Machine-learning estimates, not calculations

Within surrogate r2SCAN+rVV10, Heusler Co$_{2}$MnSn (100) deposited on hexagonal HfB$_{2}$ (10-11) is found to have a work of separation (WoS) of 4.39 J m⁻².